Rough figures, taken from calculations and perturbed at random

Al$_2$O$_3$ in C2/m, interstitial Pd (Pd$_{\mathrm{i}}$) diffusion, θ-phase, neutral charge state by approximate r2SCAN meta-GGA → ΔE$_m$ ([0 1 0] direction) 0.33 eV
CaF$_2$ in Fm-3m, interstitial Ni (Ni$_{\mathrm{i}}$) diffusion, fluorite-type, 2+ charge state, unpaired electrons: 2 by approximate r2SCAN meta-GGA → 3D migration barrier 1.98 eV
ZnTe in F-43m, interstitial vanadium diffusion, zinc-blende, 2+ charge state, unpaired electrons: 3 by approximate r2SCAN meta-GGA (remark: The search reached its limit of time before it had tried every likely hop, so a lower path is likelier than usual) → 3D migration barrier 1.79 eV
In$_2$O$_3$ in Ia-3, interstitial La (La$_{\mathrm{i}}$) diffusion, bixbyite, 3+ charge state by approximate HSE06 hybrid DFT → 3D migration barrier 1.84 eV
MgO in Fm-3m, interstitial Al (Al$_{\mathrm{i}}$) diffusion, rock-salt, 3+ charge state by approximate r2SCAN meta-GGA → 3D migration barrier 0.85 eV
SiC in P63mc, Sn migration by the interstitial mechanism, 4H, charge 0 by approximate HSE06 hybrid DFT (remark: r2SCAN's barrier changed by +0.55 eV from the smaller supercell to the larger, so it may not be converged in the cell's size) → migration energy for two-dimensional diffusion in the (0 0 1) plane 2.66 eV
Si in Fd-3m, interstitial Ti (Ti$_{\mathrm{i}}$) diffusion, diamond-cubic, neutral charge state, unpaired electrons: 2 by approximate r2SCAN meta-GGA → 3D migration barrier 1.73 eV
ZrO2 in P21/c, Li migration by the interstitial mechanism, monoclinic, charge +1 by approximate HSE06 hybrid DFT → migration energy for two-dimensional diffusion in the (1 0 0) plane 1.06 eV